Within ML-r2SCAN, amorphous Al55Mg31Si9Sc5 oxide (remark: a learned potential made the glass) is found to have a per-atom formation energy of -3.07 eV/atom.
a-SiAsTeSe (atomic ratio Si:As:Te:Se = 32:35:7:26) was studied in ML-r2SCAN+D3 (remark: a learned potential made the glass), where its per-atom formation energy equals -0.11 eV/atom.
a-Si–La–O–N (26.2 at.% Si, 10.2 at.% La, 55.3 at.% O and 8.3 at.% N) was studied in ML-r2SCAN (remark: a learned potential made the glass), where its per-atom formation energy equals -2.88 eV/atom.
Within ML-r2SCAN+D3, a-GeS (atomic ratio Ge:S = 49:51) (remark: a learned potential made the glass) is found to have a per-atom formation energy of -0.19 eV/atom.
Within ML-r2SCAN, a-Si–Y–Ta–O (28.6 at.% Si, 3.4 at.% Y, 1.7 at.% Ta and 66.4 at.% O) (remark: a learned potential made the glass) is found to have a per-atom formation energy of -2.99 eV/atom.
amorphous Ge39Sb6Se55 was studied in ML-r2SCAN+D3 (remark: a learned potential made the glass), where its per-atom formation energy equals -0.15 eV/atom.
amorphous Se53Al42Ti5 oxide was studied in ML-r2SCAN (remark: a learned potential made the glass), where its per-atom formation energy equals -2.23 eV/atom.
a-Si–Ti–O (24.3 at.% Si, 9 at.% Ti and 66.7 at.% O) was studied in ML-r2SCAN (remark: a learned potential made the glass), where its per-atom formation energy equals -2.94 eV/atom.
Within ML-r2SCAN+D3, a-GeAsSbTeSe (atomic ratio Ge:As:Sb:Te:Se = 15:17:31:18:19) (remark: a learned potential made the glass) is found to have a per-atom formation energy of 0.00 eV/atom.
a-GeAsTe (atomic ratio Ge:As:Te = 11:25:64) was studied in ML-r2SCAN+D3 (remark: a learned potential made the glass), where its per-atom formation energy equals 0.10 eV/atom.
Within ML-r2SCAN, amorphous Se84Al11Mg5 oxynitride with 39% N (remark: a learned potential made the glass) is found to have a per-atom formation energy of -1.17 eV/atom.
Within ML-r2SCAN, amorphous Al65Sr23Si12 oxide (remark: a learned potential made the glass) is found to have a per-atom formation energy of -3.17 eV/atom.